Machine-learning estimates for real and hypothetical materials:

formula, space group, case, theory, remark, result
La2SiO5(100) on top of Ag4SiO4(111), -, -, ML-r²SCAN+rVV10 with HSE06 band edges, -, valence band discontinuity ΔE_v (positive if higher in the film) -1.04 eV
rubidium mercury palladium sulfide Rb2HgPd2S4, C2/m, -, ML-HSE, -, estimated VBM–CBM gap 1.71 eV
amorphous Fe48B43Nb9, -, -, ML-r²SCAN, a learned potential made the glass, dens. 6.97 g cm⁻³
gamma-LiBO2, -, temperature: 300, ML-r²SCAN, -, "isotopically pure average lattice thermal conductivity at 300 K (r2SCAN, BTE) 39 W/m·K"
Pd7ZnP2, I4/mmm, -, ML-r²SCAN, -, estimated VBM–CBM gap 0.00 eV
intermetallic Ca3LaNi2, C2/m, -, ML-r²SCAN+rVV10, -, E_form -0.07 eV atom⁻¹
intermetallic PrAg4Cd, F-43m, -, ML-r²SCAN, 4f levels left out, estimated VBM–CBM gap 0.00 eV
barium zirconium oxide BaZr2O5, C2/m, -, ML-GW (G0W0@r²SCAN), -, estimated VBM–CBM gap 5.24 eV
SrTeO4, I41/a, "neutral Sr vacancy, Sr-rich", ML-r²SCAN, -, E_f 12.34 eV
Ba3GeO(010) on top of hexagonal MoTe2(0001), -, -, ML-r²SCAN+rVV10 with HSE06 band edges, -, valence band discontinuity ΔE_v (positive if higher in the film) 0.95 eV
amorphous 68.4TiO2–23.7Al2O3–7.9Nb2O5 (mol%), -, -, ML-r²SCAN+rVV10, a learned potential made the glass, formation energy -3.21 eV atom⁻¹
Ag5(AsO4)Se, P4/nmm, -, ML-r²SCAN, without LO-TO splitting, highest Γ-point phonon frequency 790 1/cm
C12H20Si2, C2221, -, ML-HSE, -, estimated VBM–CBM gap 5.71 eV
lithium aluminum ruthenium oxide Li4AlRuO6, C2, -, ML-r²SCAN, -, shear modulus G 81 GPa
Sc5Si3(0001)/ScAs(100) junction, -, -, ML-r²SCAN+rVV10, this method failed a lab check, work of separation per unit area 1.68 J/m2
MnO, P63/mmc, (20-21) surface, ML-r²SCAN, -, specific surface energy 1.10 J/m2
Yb2Li7, R-3m, -, ML-r²SCAN, -, ħω_p 3.18 eV
monolayer ZrS3 on Nb(110), -, -, ML-r²SCAN+rVV10, -, unrelaxed W_sep 5.96 J/m2
intermetallic LuIn2, Imma, -, ML-r²SCAN, -, room-temperature resistivity 25.3 μΩ-cm
NiTaY2, Fm-3m, -, ML-r²SCAN, -, shear modulus G 35.5 GPa
Ba2PdGeO6, Fm-3m, -, ML-HSE, -, estimated VBM–CBM gap 0.75 eV
Pm-3m SrZrO3(100) on Fd-3m C(111), -, -, ML-r²SCAN+rVV10 with HSE06 band edges, -, valence band discontinuity ΔE_v (positive if higher in the film) -0.99 eV
indium molybdenum oxide In2MoO5, Cc, -, ML-r²SCAN+U, -, B_0 174 GPa
"K0.5Na0.5Ta0.5Nb0.5O3/KSbO3 heterostructure, strained to PrScO3 (001)", -, -, an ML model of a dielectric-dependent hybrid + spin-orbit coupling, this method failed a lab check, conduction band discontinuity ΔE_c (positive if higher in the second layer) -2.14 eV
V, Im-3m, Al in dilute solid solution, ML-r²SCAN, -, solution energy relative to the elemental solute -0.75 eV
magnesium gadolinium fluoride MgGdF4, C2/c, -, ML-r²SCAN+U, -, effective hole mass 9.4 m₀
intermetallic Sc4MgPdCu2, R-3m, (01-15) surface, an ML model of the study of adsorption in HSE06 (starting from r²SCAN's structures), -, energy of fluorine adsorption with the Heyd–Scuseria–Ernzerhof (HSE06) functional -2.90 eV
interface between Hf(0001) and CoO-ended delafossite-structured PtCoO2(01−11), -, -, ML-r²SCAN+rVV10, this method failed a lab check, interface separation energy 5.18 J/m2
amorphous 60MgO–28.9SiO2–11.1Al2O3 (mol%), -, -, ML-r²SCAN, a learned potential made the glass, estimated band gap (tail states included) 4.01 eV
YGeSbO6, P312, -, ML-r²SCAN, -, "isotopically pure average lattice thermal conductivity at 300 K (r2SCAN, BTE) 13.7 W/m·K"
Li5NbO5, C2/m, "neutral O vacancy, O-rich", ML-r²SCAN, -, E_f 6.32 eV
C15H17NO5S2, P2_1, -, ML-r²SCAN, -, static relative permittivity 3.79